Estimated by a model fitted to DFT

Compound  Theory  Remark  Result
cubic SrTl(100) on top of orthorhombic Ir3Si4(100)  estimated r²SCAN+rVV10  -  work per unit area to separate the interface into two free surfaces 2 J m-2
I4/mcm Fe2B(211) on I-42d AgAlSe2(110)  estimated r²SCAN+rVV10  this method failed a lab check: work of separation  work per unit area to separate the interface into two free surfaces 1.4 J m-2
Pm-3m HoMg(100) on P-31c Ti3O(10-11)  estimated r²SCAN+rVV10  -  work per unit area to separate the interface into two free surfaces 2.9 J m-2
Au(001) on Al-ended Ti3AlC2(0001) (312 MAX structure)  estimated r²SCAN+rVV10  this method has passed no lab check, and failed one on pairs that react  reversible work per unit area to separate the interface into two free surfaces 3.2 J m-2
tetragonal PdHg(111) on top of orthorhombic RuSb2(110)  estimated r²SCAN+rVV10  this method failed a lab check: work of separation  work per unit area to separate the interface into two free surfaces 1.9 J m-2
rhombohedral Ni3C(10-14) on top of tetragonal BAsO4(100)  estimated r²SCAN+rVV10  this method failed a lab check: work of separation  work per unit area to separate the interface into two free surfaces 2 J m-2
cubic Si(111) on top of trigonal CaSb2O6(10-11)  estimated r²SCAN+rVV10  -  work per unit area to separate the interface into two free surfaces 2.4 J m-2
hexagonal Cd(10-11) on top of zircon-type CaCrO4(101)  estimated r²SCAN+rVV10  this method failed a lab check: work of separation  work per unit area to separate the interface into two free surfaces 0.6 J m-2
Cu(001)/CrB-structured NbB(010)  estimated r²SCAN+rVV10  this method has passed no lab check, and failed one on pairs that react  reversible work per unit area to separate the interface into two free surfaces 3.6 J m-2
tetragonal AgGaSe2(101) on top of orthorhombic KAs(010)  estimated r²SCAN+rVV10  -  work per unit area to separate the interface into two free surfaces 0.3 J m-2
cubic CoSi2(111) on top of tetragonal TiAl3(001)  estimated r²SCAN+rVV10  -  work per unit area to separate the interface into two free surfaces 3.4 J m-2
hexagonal NbAu2(10-11) on top of tetragonal CoSn2(101)  estimated r²SCAN+rVV10  -  work per unit area to separate the interface into two free surfaces 2.2 J m-2
tetragonal TiGa3(112) on top of cubic ScB12(100)  estimated r²SCAN+rVV10  -  work per unit area to separate the interface into two free surfaces 3.2 J m-2
CuPd(110)/fluorite-structured BaF2(110)  estimated r²SCAN+rVV10  this method failed a lab check: a work of adhesion's change between two substrates  reversible work per unit area to separate the interface into two free surfaces 0.5 J m-2
P4/nmm PaAs2(001) on Fm-3m KI(110)  estimated r²SCAN+rVV10  this method failed a lab check: work of separation  work per unit area to separate the interface into two free surfaces 0.3 J m-2
L21 Co2FeAl(111) on top of orthorhombic YSi(111)  estimated r²SCAN+rVV10  -  work per unit area to separate the interface into two free surfaces 3.5 J m-2